Output of a DFT surrogate for materials that may not exist.

We ran ML-HSE06 + spin-orbit coupling on the InP/InAsSb (Sb content 6.25%) heterojunction, strained to InP (001) (remark: this method failed a lab check) and found that its electron barrier from the first layer into the second is -0.48 eV.

When the orthorhombic perovskite-type SrHfO3(001)/CuZn(110) interface is calculated with ML-r2SCAN+rVV10 with HSE06 band edges, the electron barrier is 2.17 eV.

We ran ML-r2SCAN+rVV10 on KAgSnTe2S (space group P21/m) and found that its predicted band gap is 0.34 eV.

When amorphous La55Ta27Ni18 oxynitride with 39% N is calculated with ML-r2SCAN with HSE06's shift (remark: a learned potential made the glass; this method failed a lab check), the predicted Tauc gap is 3.28 eV.